Crystal & Symmetry & Functional & Result \\
\hline
Cu$_{2}$HgSiSeS$_{3}$ & Cm & ML-r2SCANh & high-frequency dielectric constant 7.63 \\
Bi$_{2}$MgTiO$_{6}$ (bismuth magnesium titanate) & R3 & ML-hybrid DFT (HSE06) & high-frequency dielectric constant 5.37 \\
Ag$_{4}$SeS & P3m1 & ML-DFT (r2SCAN) & high-frequency dielectric constant 8.2 \\
CeScO$_{2}$Se & P4mm & ML-DFT (r2SCAN) & electronic contribution to the dielectric constant from r2SCAN 5.46 \\
Na2Ta3Cl9 & C2/m & ML-DFT (r2SCAN) & high-frequency dielectric constant 3.78 \\
SrCu$_{2}$O$_{3}$ & Cmmm & ML-hybrid DFT (HSE06) & high-frequency dielectric constant 4.66 \\
AgTe$_{3}$O$_{8}$ & C2/m & ML-r2SCAN+U and HSE06 & high-frequency dielectric constant 4.63 \\
FrCeAgS$_{3}$ & Cmcm & ML-r2SCAN and r2SCAN+rVV10 & high-frequency dielectric constant 6.34 \\
Mg$_{8}$InGa$_{3}$Cu$_{4}$S$_{16}$ & I-42m & ML-hybrid DFT (HSE06) & high-frequency dielectric constant 4.81 \\
CaSi$_{3}$Bi$_{2}$O$_{12}$ & P31c & ML-PBEsol+U & high-frequency dielectric constant 4.03 \\
NaPa2TaO8 & P-42m & ML-DFT (r2SCAN) & electronic contribution to the dielectric constant from r2SCAN 5.03 \\
Li3InTcBr10 & P1 & ML-r2SCAN and r2SCAN+rVV10 & high-frequency dielectric constant 4.00 \\
TiAsO$_{4}$ & I4$_{1}$md & ML-HSE06, on the structure from r2SCAN+U & high-frequency dielectric constant 5.61 \\
TlH$_{2}$PO$_{4}$ (thallium dihydrogen phosphate) & P-1 & ML-DFT (r2SCAN) & high-frequency dielectric constant 2.96 \\
ZnSnO3 & R3c & ML-hybrid DFT (HSE06) & high-frequency dielectric constant 4.06 \\
K$_{2}$Mg(CO$_{3}$)$_{2}$ (potassium magnesium carbonate) & R-3m & ML-DFT (r2SCAN) & high-frequency dielectric constant 2.46 \\